Values estimated by a neural network for known or invented materials (not calculations):

Ho3(SeO3)4Br in P63mc
functional: ML-r²SCAN
remark: 4f levels left out
estimated VBM–CBM gap: 4.54 eV